Ti3Rh (P63/mmc), Ti migration by the interstitial mechanism, path: the easiest by ML-r²SCAN on a learned potential's paths → migration barrier E_m 0.35 eV
Nd2NiMnO6 (P2_1/c, #14), (10-1) slab, from the bulk band edges by ML-r²SCAN+U (remark: 4f levels left out) → ionization potential 5.95 eV
Rb6Be2Ga9P3Se11 (P-1, #2) by ML-r²SCAN+rVV10 → estimated band-gap energy 1.92 eV
Hf2ZrC3 (P-3m1, #164), (10-12) slab by ML-RPBE → N adsorption energy (RPBE) -0.17 eV
CdZnO2 (Cmc2_1, #36) by ML-DFT-r2SCAN → bulk modulus B 127 GPa
Al6V9In10Si4 (P-3m1, #164) by ML-DFT-r2SCAN → bulk modulus B 94 GPa
3C-SiC(100)–GdB6 interface by ML-r²SCAN with HSE06 band edges (remark: this method failed a lab check; 4f levels left out) → electron Schottky barrier 0.48 eV
NiCu5Au4 (P4/mmm) by ML-DFT-r2SCAN → estimated band-gap energy 0.00 eV
Ca2ScAlS5 (Cmc2_1, #36) by ML-DFT-r2SCAN → bulk modulus B 53 GPa
TmOs2 (Pmmn, #59), (001) slab by ML-DFT-r2SCAN → surface energy γ 2.23 J m-2
V3Ca2N (P2/c, #13), (10-1) slab by ML-DFT-r2SCAN → E_vac − E_F 2.85 eV
AgSrF3 (Cmcm, #63) by ML-r²SCAN+U → average electron effective mass 0.57 m_0